MgNiCl₄ in No. 10; ML-r2SCAN+U+rVV10 shifted to the HSE06 gap; Δn(λ → ∞) 0.051
CsAgSrBr4 in P21/m; ML-r2SCAN+rVV10 shifted to the HSE06 gap; Δn(λ → ∞) 0.038
ZnCeV₂O₈ in No. 119; ML-r2SCAN shifted to the HSE06 gap; Δn(λ → ∞) 0.155
C₁₀Li₆N₄O₄S₂ in No. 14; ML-r2SCAN+rVV10 shifted to the HSE06 gap; Δn(λ → ∞) 0.51
Sn2HfCl8 in C2/m; ML-r2SCAN+rVV10 shifted to the HSE06 gap; Δn(λ → ∞) 0.113
HfNb₄GeO₁₄ in No. 5; ML-r2SCAN+rVV10 shifted to the HSE06 gap; Δn(λ → ∞) 0.086
C₆H₁₂AuNO₃ in No. 4; ML-r2SCAN+rVV10 shifted to the HSE06 gap; Δn(λ → ∞) 0.081
Tl₂Zr₂SnTe₆ in No. 12; ML-r2SCAN+rVV10 shifted to the HSE06 gap; Δn(λ → ∞) 0.48